Surrogate-model predictions

[estimated HSE06] HfO2 (space group Pca21), substitutional Al on the Hf sublattice next to Li replacing a Hf atom: energy released by the reaction Al_Hf(0) + Li_Hf(0) → Al_Hf–Li_Hf(0) = 1.37 eV
[surrogate HSE06] 4H-SiC (space group P63mc), magnesium in place of one silicon atom next to niobium substituting for silicon: binding energy with pair and constituents neutral = 1.96 eV
[estimated HSE06] α-quartz SiO2, nearest-neighbour pair of a single Ca atom replacing Si and a single N atom replacing O (remark: shallow levels aren't counted): transition level above valence band (-1/-2) = 4.86 eV
[estimated HSE06] monoclinic ZrO2, nearest-neighbour pair of La on the Zr sublattice and the Co_i defect: complex binding energy with E_F at mid-gap = 0.64 eV
[surrogate HSE06] cubic ZnSe, V_Zn-F_i complex (remark: shallow levels aren't counted): transition level above valence band (+1/0) = 0.28 eV
[surrogate HSE06] diamond-cubic Ge, Cr_i-H_i pair (remark: shallow levels aren't counted): thermodynamic charge transition level (+1/0) from the valence band = 0.43 eV
[ML-HSE06] rutile GeO2, Se on O's site next to Si on Ge's site: pair binding energy (Se_O(+2) + Si_Ge(0) → Se_O–Si_Ge(+2)) = 0.16 eV
[surrogate HSE06] bixbyite Y2O3, Ga_Y substitution paired with a Te_O substitution (remark: shallow levels aren't counted): location of ε(0/-2) above the valence band edge = 5.07 eV
[surrogate HSE06] cubic BN, complex of boron substituting for nitrogen and gallium on the boron site: binding energy of the -1 complex = 0.38 eV
[surrogate HSE06] HfZrO4 (space group Pc), Cd on Zr's site next to Te on O's site, an ordered alloy (remark: shallow levels aren't counted): +2/0 thermodynamic level below the CBM = 3.74 eV
[ML-HSE06] wurtzite BeO, Se atom occupying an O site next to a Se_O substitution: Fermi-level-dependent binding energy at mid-gap = 0.23 eV
[surrogate HSE06] InGaZnO4 (space group P2/m), As-on-Zn substitution immediately neighbouring Ti at a site normally held by In, an ordered alloy: binding energy at E_F = mid-gap = -0.7 eV
[surrogate HSE06] Si-I, Au_Si-O_Si complex: binding energy (positive if they attract) (Au_Si(-1) + O_Si(0) → Au_Si–O_Si(-1)) = 1.99 eV
[estimated HSE06] beta-Si3N4 (space group P63/m), Zn on Si's site next to interstitial O: binding energy of the +1 complex = 0.99 eV
[ML-HSE06] wurtzite GaN, O_N-Cr_i pair: association energy for O_N(+1) + Cr_i(+2) → O_N–Cr_i(+3) = -1.19 eV
[ML-estimated HSE06] bixbyite In2O3, first-neighbour pair formed by the O_i defect and an extra K atom between lattice sites (remark: shallow levels aren't counted): transition level above valence band (+2/+1) = 0.56 eV